# Predictions of a model fitted to DFT for known or invented materials (not simulated directly)

Rh(111)/single-layer PtSe2 | ML-r²SCAN+rVV10 | unrelaxed work of separation 1.84 J/m²
tetragonal CaZnBi2 [I4/mmm, No. 139], (1 0 7) face | ML-r²SCAN+rVV10 | surface energy 0.61 J/m²
monoclinic Ta3Ti6Nb18SbC20 [P2/m, No. 10] | ML-r²SCAN | predicted band gap 0.00 eV
AgAlTe2(110) [I-42d]/ZrS3(001) [P2_1/m] heterojunction | ML-r²SCAN+rVV10 with HSE06 band edges | valence offset (film less substrate) 1.16 eV
amorphous Te0.34Ge0.31As0.25S0.1 | an ML model of a learned potential | density 4.86 g/cm³
monoclinic SrCa8La6O18 [C2/m, No. 12], antisite calcium on the lanthanum sublattice (CaLa) | ML-DD-RSH-CAM (remark: further charges may be stable) | transition level above valence band (+1/0) 1.15 eV
orthorhombic U3Cr2Ge11Rh3 [Pnma, No. 62] | ML-r²SCAN | shear modulus 70 GPa
SrZr0.5Sn0.5O3–Sr0.5Ca0.5Sn0.25Ti0.75O3 heterointerface grown on Ba0.5Pb0.5TiO3(001) | an ML model of a dielectric-dependent hybrid + SOC (remark: this method failed a lab check) | electron barrier from the first layer into the second -2.39 eV
NbS contact on SiGe(001) | ML-r²SCAN with HSE06 band edges (remark: this method failed a lab check) | electron barrier 0.55 eV
amorphous As97La3 oxide | ML-r²SCAN (remark: a learned potential made the glass) | formation energy -1.82 eV/atom
β-Al0.75In0.25GaO3–β-In0.5Ga1.5O3 heterointerface grown on β-In0.25Ga1.75O3(010) | an ML model of a dielectric-dependent hybrid + SOC (remark: this method failed a lab check) | hole barrier from the first layer into the second 0.00 eV
bilayer TaOsS4 | ML-r²SCAN+rVV10 (remark: this method failed a lab check) | work of separation 0.362 J/m²
CdF2(110) [Fm-3m]/BiGaO3(001) [Pcca] heterojunction | ML-r²SCAN+rVV10 with HSE06 band edges | valence offset (film less substrate) -2.86 eV
orthorhombic AgBIrPt2 [Immm, No. 71] | ML-r²SCAN | plasma frequency 5.06 eV
amorphous S0.58Ge0.29Sb0.13 | ML-r²SCAN+rVV10 (remark: a learned potential made the glass) | density 3.50 g/cm³
ZnIn2Se4(100) [I-4]/ZnCr2O4(100) [Fd-3m] | ML-r²SCAN+rVV10 (remark: this method failed a lab check) | work of separation 1.57 J/m²